1. K6Rb9Cr3Ni2H28 (P222, #16): ML-r2SCAN + spin-orbit coupling SOC-induced valence-band spin splitting 0.04 meV